| formula | space group | functional | result |
|---|---|---|---|
| NiMo | P63/mmc | ML-r2SCAN, quasi-harmonic to first order | r²SCAN orientation-averaged coefficient of linear thermal expansion at 300 K 8 ppm/°C |
| Ti4Tl2Ni2Mo2O15 | P21 | ML-r2SCAN, quasi-harmonic to first order | r²SCAN orientation-averaged coefficient of linear thermal expansion at 300 K 8 ppm/°C |
| Mn2BiTe | Pnma | ML-r²SCAN | αV/3 at 300 K 19 ppm/°C |
| LiMn3Ag2O12 | Cmc21 | ML-r2SCAN, quasi-harmonic to first order | r²SCAN orientation-averaged coefficient of linear thermal expansion at 300 K 17 ppm/°C |
| Ca4RhAu2 | R-3m | ML-r2SCAN, quasi-harmonic to first order | r²SCAN orientation-averaged coefficient of linear thermal expansion at 300 K 16 ppm/°C |
| FeCoHf | P3m1 | ML-r2SCAN, quasi-harmonic to first order | r²SCAN orientation-averaged coefficient of linear thermal expansion at 300 K 9 ppm/°C |
| Ta3Co16Ge4Bi2Au4 | P1 | ML-r²SCAN | αV/3 at 300 K 12 ppm/°C |
| YVO4 | P2/c | ML-r²SCAN | αV/3 at 300 K 9 ppm/°C |